Q: What does ML-r2SCAN+rVV10 give for cubic In<sub>4</sub>SiS<sub>8</sub> [F-43m] (T = 300 K)?
A: The Wigner coherence term as a percentage of total κ<sub>L</sub> is 10.3.